Estimates for ideal, clean interfaces

At the ML-predicted r2SCAN+rVV10 level, the GaS(0001)/Cs$_2$HgO$_2$(110) interface shows an ideal work of separation of 0.25 J m⁻².
According to ML-predicted r2SCAN+rVV10, the Ti(0001)/NaTmS$_2$(0001) interface (remark: this method failed a lab check: work of separation) has an ideal work of separation of 1.36 J m⁻².
At the ML-predicted r2SCAN+rVV10 level, the Ca$_2$Nb$_2$O$_7$(110)/CeO$_2$(110) interface shows an ideal work of separation of 1.36 J m⁻².
According to ML-predicted r2SCAN+rVV10, I4/mcm Ta2Si(112) on Fm-3m Pt(111) has an ideal work of separation of 5.14 J m⁻².
According to ML-predicted r2SCAN+rVV10, the Y$_2$BiO$_2$(103)/FeNi$_3$(110) interface has an ideal work of separation of 1.92 J m⁻².
According to ML-predicted r2SCAN+rVV10, I4/mmm In(101) on Pm-3m BaSnO3(100) (remark: this method failed a lab check: work of separation) has an ideal work of separation of 1.16 J m⁻².
At the ML-predicted r2SCAN+rVV10 level, the HfMo$_2$(111)/hexagonal BN(0001) interface (remark: this method failed a lab check: work of separation) shows an ideal work of separation of 0.9 J m⁻².
At the ML-predicted r2SCAN+rVV10 level, Fe(110) on a Sr-terminated orthorhombic perovskite-type SrZrO$_3$(010) substrate (remark: this method failed a lab check: a work of adhesion's change between two substrates) shows an ideal work of separation of 1.4 J m⁻².
According to ML-predicted r2SCAN+rVV10, the ZrNi$_3$(10$\bar{1}$0)/MgB$_2$(10$\bar{1}$1) interface has an ideal work of separation of 3.78 J m⁻².
According to ML-predicted r2SCAN+rVV10, P42/mnm MoO2(100) on Pnma Ni2Ge(100) has an ideal work of separation of 1.05 J m⁻².
At the ML-predicted r2SCAN+rVV10 level, the InGaP$_2$(100) [zincblende (110)]/AlF$_3$(11$\bar{2}$0) interface shows an ideal work of separation of 0.45 J m⁻².
At the ML-predicted r2SCAN+rVV10 level, the LaS(100)/SrCaSi(001) interface (remark: this method failed a lab check: work of separation) shows an ideal work of separation of 0.86 J m⁻².
At the ML-predicted r2SCAN+rVV10 level, P6/mmm TaB2(0001) on Fd-3m LaRu2(110) shows an ideal work of separation of 4.91 J m⁻².
At the ML-predicted r2SCAN+rVV10 level, the Re(10$\bar{1}$1)/Nb$_3$Si$_2$(100) interface shows an ideal work of separation of 4.81 J m⁻².
According to ML-predicted r2SCAN+rVV10, the PtIn$_2$(111)/YIr$_2$(100) interface has an ideal work of separation of 2.49 J m⁻².
At the ML-predicted r2SCAN+rVV10 level, Pt$_3$Sn(111) on an orthorhombic perovskite-type LaGaO$_3$(100) substrate (remark: this method failed a lab check: a work of adhesion's change between two substrates) shows an ideal work of separation of 1.21 J m⁻².
At the ML-predicted r2SCAN+rVV10 level, the Ba$_2$TiO$_4$(10$\bar{1}$)/LaGaO$_3$(100) interface shows an ideal work of separation of 1.57 J m⁻².
According to ML-predicted r2SCAN+rVV10, the Ru(0001)/ZrTe$_5$(010) interface has an ideal work of separation of 1.37 J m⁻².
According to ML-predicted r2SCAN+rVV10, the HfS$_3$(001)/AlInAs$_2$(100) [zincblende (110)] interface has an ideal work of separation of 0.22 J m⁻².
At the ML-predicted r2SCAN+rVV10 level, the ScNiBi(110)/TiO$_2$(110) [P4$_2$/mnm] interface shows an ideal work of separation of 1.76 J m⁻².
At the ML-predicted r2SCAN+rVV10 level, the Pd$_4$S(110)/LiF(100) interface (remark: this method failed a lab check: work of separation) shows an ideal work of separation of 0.57 J m⁻².
At the ML-predicted r2SCAN+rVV10 level, I-43d Cu15Si4(110) on P63/mmc Zr(10-10) shows an ideal work of separation of 3.67 J m⁻².
At the ML-predicted r2SCAN+rVV10 level, the Nb$_2$Se(001)/Ca$_4$Bi$_2$O(001) interface (remark: this method failed a lab check: work of separation) shows an ideal work of separation of 0.71 J m⁻².
At the ML-predicted r2SCAN+rVV10 level, the SnSe$_2$(0001)/Sr$_3$GaN$_3$(0001) interface shows an ideal work of separation of 0.6 J m⁻².